Machine-learning estimates, not calculations

Task: estimate the surrogate HSE06 hybrid DFT result for the complex formed by a Si vacancy and the N self-interstitial in sinoite (disilicon dinitride oxide).
Answer: binding energy (positive if they attract) (v_Si(-2) + N_i(0) → v_Si–N_i(-2)) 3.26 eV

Q: What does ML-predicted HSE06 hybrid DFT give for the complex formed by Fe incorporated on the Al sublattice and Si incorporated on the Al sublattice in alpha-aluminum(III) oxide in R-3c, No. 167 (remark: shallow levels aren't counted)?
A: The transition level below conduction band (+2/+1) is 7.42 eV.

Q: What does estimated HSE06 hybrid DFT give for the complex formed by C incorporated on the O sublattice and In incorporated on the Hf sublattice in ferroelectric orthorhombic hafnium(IV) oxide?
A: The binding energy (positive if they attract) (between neutral defects) is 3.11 eV.

Task: estimate the ML-predicted HSE06 hybrid DFT result for the complex formed by Al incorporated on the W sublattice and H at an interstitial site in 2H-tungsten(IV) selenide.
Answer: binding energy (positive if they attract) (Fermi level at the valence band's top) 0.56 eV